# Predictions of a model fitted to DFT for known or invented materials (not first-principles results)

Calculations on the ZnS0.625Se0.125Te0.25/MgS heterojunction grown on GaAs(001) with ML-HSE06 with spin–orbit coupling (remark: this method failed a lab check) yield a valence band offset of the first layer with respect to the second layer of 1.9 eV. Calculations on CdS0.75Te0.25/GaAs0.5625Sb0.4375 on InP(110) with ML-HSE06 with spin–orbit coupling (remark: this method failed a lab check) yield a valence band offset of the first layer with respect to the second layer of -1.0 eV. Calculations on the Ga0.75Al0.25Sb/GaSb0.8125As0.1875 heterojunction grown on InAs(001) with ML-HSE06 with spin–orbit coupling (remark: this method failed a lab check) yield a valence band offset of the first layer with respect to the second layer of -0.1 eV. With ML-HSE06 with spin–orbit coupling, we obtain for AlAs0.6875Sb0.3125/Ge on Si0.25Ge0.75(001) (remark: this method failed a lab check) a valence band offset of the first layer with respect to the second layer of -0.6 eV. Calculations on the Ge/MgSe0.75S0.25 heterojunction grown on In0.125Ga0.875As(001) with ML-HSE06 with spin–orbit coupling (remark: this method failed a lab check) yield a valence band offset of the first layer with respect to the second layer of 2.3 eV. With ML-HSE06 with spin–orbit coupling, we obtain for the Sn0.03125Si0.96875/Ge0.5625Si0.4375 heterojunction grown on Si0.15625Ge0.84375(001) (remark: this method failed a lab check) a valence band offset of the first layer with respect to the second layer of -0.2 eV. Calculations on the AlSb0.375As0.625/Cd0.6875Hg0.3125S heterojunction grown on InSb(110) with ML-HSE06 with spin–orbit coupling (remark: this method failed a lab check) yield a valence band offset of the first layer with respect to the second layer of 0.9 eV. With ML-HSE06 with spin–orbit coupling, we obtain for the In0.625Ga0.375P0.1875Sb0.8125/Al0.25In0.75Sb heterojunction grown on In0.375Ga0.625As(001) (remark: this method failed a lab check) a valence band offset of the first layer with respect to the second layer of -0.1 eV.